formula & symmetry & theory & Re(ε) at 633 nm \\
\hline
SrPd2Bi & P63mc & ML-r²SCAN & -1.2 \\
YIr2In2 & P4/nmm & ML-r²SCAN & -1.9 \\